Values estimated by a neural network for materials that may not exist (not simulated directly).

SrCaPt2Pd4 in Amm2
functional: ML-r2SCAN
interband ε2 (5 eV): 5.3

Ba$_{6}$Na$_{8}$Sc$_{12}$Sb$_{3}$As$_{17}$ in R-3, No. 148
functional: ML-r²SCAN+rVV10
distance to the next valence band: 0.04 eV

Sb2In in Cmcm
functional: ML-r2SCAN
rms Fermi velocity: 10 ×10⁵ m/s

MoPd$_{5}$La$_{2}$ in Pbam, No. 55
functional: ML-r2SCAN
highest plasma frequency: 3.2 eV

NbV$_{2}$W$_{3}$Mo$_{6}$ in Cmmm, No. 65
functional: ML-r2SCAN
resistivity times mean free path along worst axis: 9 ×10⁻¹⁶ Ω m²

SiPSe in P2/m, No. 10
functional: ML-r²SCAN+rVV10
cohesive energy: 4.0 eV/atom

MgSn(BO$_{3}$)$_{2}$ in R-3, No. 148, Si dopant on a B site
functional: ML-r²SCAN with HSE06 band edges
remark: further charges may be stable
transition level below conduction band (0/-1): 0.7 eV

Y$_{3}$P$_{2}$Ge$_{4}$ in C2/m, No. 12
functional: ML-r2SCAN
rms Fermi velocity: 6.3 ×10⁵ m/s